Provenance: each value below was estimated by a machine-learned model emulating the named method, and none was calculated or measured. Some random noise has been added.

System: Te on a host lattice site at the interface of FeCo2Si (Heusler type) on Si(110) (remark: an idealized interface); functional: surrogate r2SCAN; interfacial dopant segregation energy: -1.7 eV.
At the surrogate r2SCAN level, the interface segregation energy (referenced to the dopant inside the semiconductor, negative if the best interface site attracts it) for Al occupying one Si site at the buried interface of NiSi2-covered SiGe(001) (remark: an idealized interface) is about -1.55 eV.
Estimated best-site segregation energy for the Be-on-Si substitution placed at the Sb (arsenic type)-on-SiGe(001) interface (remark: an idealized interface) (surrogate r2SCAN): about -1.7 eV.
Going by surrogate r2SCAN, the segregation energy per dopant atom for an interface between LaSi and Ge(001) containing substitutional Mg on the Ge site (remark: an idealized interface) should be -1.7 eV.
Turning to a single N atom replacing Ge at the buried interface of amorphous AlLaO3-covered Ge(001) (remark: an idealized interface; a learned potential made the glass), the surrogate r2SCAN segregation energy (negative when the best interface site is more stable than a site inside the semiconductor) amounts to -1.4 eV.
Surrogate r2SCAN predicts the interfacial segregation energy (energy at the preferred interface site, taking the semiconductor interior as zero) for an interface between YCu2 (relaxed from COD 2310298) and SiGe(001) containing interstitial S (remark: an idealized interface) to be about -5.3 eV.
With the surrogate r2SCAN functional, the bulk-to-interface transfer energy (dopant energy at the best interface site minus that in the semiconductor) for a single Zn interstitial in the interfacial region of Lu5Si3/Si(001) (remark: an idealized interface) works out to -2.0 eV.
Method: surrogate r2SCAN; property: interface segregation energy (lowest-energy interface site minus semiconductor bulk site); structure: substitutional Be at the boundary between Ge(110) and a film of HfGe (FeB type) (remark: an idealized interface); value: -0.3 eV.
Evaluating the bulk-to-interface transfer energy (dopant energy at the best interface site minus that in the semiconductor) for a single P atom replacing Si in the interfacial region of LaIr5 (relaxed from COD 1523280)/Si(111) (remark: an idealized interface) with surrogate r2SCAN gives -1.3 eV.
For Bi occupying one Si site at the interface that Si(001) forms with WGe2 (MoSi2 type) (remark: an idealized interface), the interfacial segregation energy expected from surrogate r2SCAN is -1.1 eV.
For the N_Si substitutional defect at the plane of contact between Co and Si(001) (remark: an idealized interface), the dopant segregation energy at the surrogate r2SCAN level of theory is about -2.8 eV.
